# Approximate values from a learned model for real and hypothetical materials (not simulated directly)

When Pd (111)/anti-CdI2-type Nb2C (01−12) is calculated with ML-r2SCAN+rVV10 (remark: this method failed a lab check), the work of separation is 4.24 J/m². When Ta3B4 on top of CdTe (001) is calculated with ML-r²SCAN, the interface energy is 1.69 J/m². We ran ML-r²SCAN on the (102) face of ordered ZnTe0.5Se0.5 (I-42d, no. 122) and found that its ionization energy is 5.65 eV. We ran ML-r²SCAN on Bi2Ba3S4 (C2/c, no. 15) and found that its mean lattice thermal conductivity with one isotope of each element at 300 K by the Boltzmann equation in r2SCAN is 0.97 W/(m K). We ran ML-HSE on amorphous Si90Ta10 oxynitride with 9% N (remark: a learned potential made the glass) and found that its predicted gap with tail states is 4.22 eV. When Hf24AlZn3Pt8 (P21/c) is calculated with ML-r²SCAN, the formation energy is -0.61 eV/atom. When GaInTeO6 (Pca21, no. 29) is calculated with ML-r2SCANh, the predicted band gap is 2.95 eV. When the (10-12) face of VAuY (P63/mmc, no. 194) is calculated with ML-r²SCAN, the surface energy is 1.30 J/m2. When the (011) face of TiBiGaO5 (P-1, no. 2) is calculated with ML-r²SCAN, the surface energy is 0.73 J/m2. We ran ML-r²SCAN on Al2Rh4Mg2B (I4/mmm, no. 139) and found that its bulk modulus is 154 GPa. When V2CoAg2Te6 (C2/m, no. 12) is calculated with ML-r2SCAN+rVV10, the formation energy is -0.25 eV/atom. We ran ML-r2SCAN+D3 on melt-quenched amorphous Ga26Ge27Sb10S37 (remark: a learned potential made the glass) and found that its formation energy is -0.31 eV/atom.